Approximate values from a learned model (not first-principles results):

Rb2InAg3PdBr10 (space group P-1), at 300 K; ML-r²SCAN+rVV10; κL (isotopically pure): 0.264 W/m-K
Cu2InGaSe2S2 (space group C2); ML-r2SCAN; κL (avg., isotopically pure, 300 K, r2SCAN-BTE): 6.0 W/m-K
Li3PrS3 (space group Fd-3m), temperature: 300; ML-r²SCAN+rVV10; κL (avg., isotopically pure, 300 K, r2SCAN-BTE): 3.3 W/m-K
monoclinic SnMgCu4Ge2O8 (space group No. 10), temperature: 300; ML-r2SCAN; κL (avg., isotopically pure, 300 K, r2SCAN-BTE): 12.6 W/m-K
chalcopyrite SnMgP2, absolute temperature 300 K; ML-r2SCAN; κL (isotopically pure): 21.0 W/m-K
orthorhombic BiCa3N3 (space group No. 63), absolute temperature 300 K; ML-r2SCAN; κL (isotopically pure): 4.3 W/m-K
orthorhombic Ba3Ge5 (space group No. 43), absolute temperature 300 K; ML-r2SCAN; κL (isotopically pure): 0.59 W/m-K
monoclinic zinc bisulfate (space group No. 14); ML-r2SCAN; κL (avg., isotopically pure, 300 K, r2SCAN-BTE): 1.43 W/m-K
orthorhombic Pt3Rb2Se4 (space group No. 69); ML-r²SCAN+rVV10; κL (avg., isotopically pure, 300 K, r2SCAN-BTE): 1.65 W/m-K
triclinic Ca11Si9As16 (space group No. 1); ML-r2SCAN; κL (avg., isotopically pure, 300 K, r2SCAN-BTE): 2.20 W/m-K
TiAuAl (space group F-43m); ML-r2SCAN; κL (avg., isotopically pure, 300 K, r2SCAN-BTE): 29.1 W/m-K
tetragonal RhCrTi2F12 (space group No. 111), absolute temperature 300 K; ML-r²SCAN+U; κL (isotopically pure): 4.4 W/m-K
cubic GeAs4Se8 (space group No. 216), absolute temperature 300 K; ML-r²SCAN+rVV10; κL (isotopically pure): 0.96 W/m-K
tetragonal ordered CuIn0.5Al0.5Te2 (space group No. 82), absolute temperature 300 K; ML-r²SCAN+rVV10; κL (isotopically pure): 8.3 W/m-K
orthorhombic MgNa2Br4 (space group No. 55), absolute temperature 300 K; ML-r²SCAN+rVV10; κL (isotopically pure): 0.96 W/m-K
tetragonal samarium orthovanadate (space group No. 141), absolute temperature 300 K; ML-r2SCAN; κL (isotopically pure): 8.9 W/m-K